Neural-network predictions (not first-principles results).

With ML-r2SCAN, we obtain for a (212) slab of LaMg$_6$In$_2$ (space group P4/mmm) a ΔE_CO* (r2SCAN) of -1.09 eV.
With ML-r2SCAN, we obtain for the (114) surface of Sr3Pt4Ge4 (space group Immm) an adsorption energy E$_{ads}$ of F at the r2SCAN level of -1.92 eV.